OSeSr2 (space group P4/nmm, tetragonal)
functional: ML-r²SCAN and r²SCAN+rVV10
static εr: 12.6

AsRhSe (space group Pca21, orthorhombic)
functional: ML-r2SCAN
static εr: 22.7

yttrium oxysulphide (space group Cmc21, orthorhombic)
functional: ML-r²SCAN and r²SCAN+rVV10
static εr: 13.4

Cs3WCl7 (space group P4/mbm)
functional: ML-r²SCAN+U+rVV10 and HSE06
static εr: 6.11

SrNb4O11 (space group P6322)
functional: ML-r2SCAN
static εr: 118

Mg14CoVO16 (space group P4/mmm)
functional: ML-r²SCAN+U and HSE06
static εr: 9.7

filled skutterudite P12Ru4Th
functional: ML-r2SCAN
static εr: 39.2

Mg2Nb2O7 (space group Fd-3m, cubic)
functional: ML-HSE06
static εr: 143